Estimates from a network trained on simulations (not calculations).

Q: What does ML-r²SCAN give for HfPt3 in contact with 3C-SiC(110)?
A: The interface energy is 1.9 J/m².

Task: estimate the ML-r²SCAN result for AuAl2 in contact with CdSe(0001).
Answer: interface energy 0.4 J/m²

Task: estimate the ML-r²SCAN result for Hf2Cu in contact with CdSe(0001).
Answer: interface energy -0.3 J/m²

Q: What does ML-r²SCAN give for VSi2 in contact with GaP(110)?
A: The interface energy is 1.6 J/m².

Q: What does ML-r²SCAN give for IrGe in contact with 6H-SiC(000-1)?
A: The interface energy is 1.2 J/m².

Task: estimate the ML-r²SCAN result for NbPtSi in contact with AlP(110).
Answer: interface energy 1.3 J/m²

Q: What does ML-r²SCAN give for RuO2 in contact with Ga2AsP(001)?
A: The interface energy is -1.7 J/m².

Task: estimate the ML-r²SCAN result for NbNi3 in contact with O-terminated diamond(111).
Answer: interface energy -3.4 J/m²

Task: estimate the ML-r²SCAN result for Yb in contact with AlN(10-10).
Answer: interface energy 1.3 J/m²

Task: estimate the ML-r²SCAN result for RuO2 in contact with AlGaSb2(001).
Answer: interface energy -4.2 J/m²

Task: estimate the ML-r²SCAN result for Ti2Pd3 in contact with Ge(111).
Answer: interface energy 0.1 J/m²

Q: What does ML-r²SCAN give for Ru2B3 in contact with InGaP2(001)?
A: The interface energy is 1.1 J/m².

Q: What does ML-r²SCAN give for HfW2 in contact with GaP(100)?
A: The interface energy is 0.3 J/m².

Task: estimate the ML-r²SCAN result for V2C in contact with diamond(111).
Answer: interface energy 3.8 J/m²

Task: estimate the ML-r²SCAN result for YSi in contact with AlGaAs2(110).
Answer: interface energy -0.4 J/m²

Task: estimate the ML-r²SCAN result for BeCu in contact with AlN(0001).
Answer: interface energy 1.9 J/m²

Q: What does ML-r²SCAN give for NiSi in contact with InGaAs2(110)?
A: The interface energy is 1.2 J/m².

Q: What does ML-r²SCAN give for ScNi2Ga on 3C-SiC(110)?
A: The interface energy is 1.6 J/m².

Task: estimate the ML-r²SCAN result for ZrMo2 in contact with ZnO(000-1).
Answer: interface energy -3.9 J/m²

Q: What does ML-r²SCAN give for PdCu on diamond(001)?
A: The interface energy is 4.2 J/m².

Q: What does ML-r²SCAN give for Au2Bi in contact with Ge(110)?
A: The interface energy is 0.4 J/m².

Task: estimate the ML-r²SCAN result for ScAg in contact with AlGaN2(10-10).
Answer: interface energy -1.5 J/m²

Task: estimate the ML-r²SCAN result for Ti2Pd3 in contact with GaN(0001).
Answer: interface energy 0.7 J/m²

Task: estimate the ML-r²SCAN result for HfC in contact with Ga2AsSb(110).
Answer: interface energy 0.8 J/m²